tetragonal barium silver zinc oxide BaAgZnO₃ (P4/nmm) by ML-r²SCAN -> energy of cohesion 4.03 eV/atom
CdMnCr2O6 (R3), at 300 K by ML-r2SCAN+U -> lattice contribution to the thermal diffusivity 4.3 mm²/s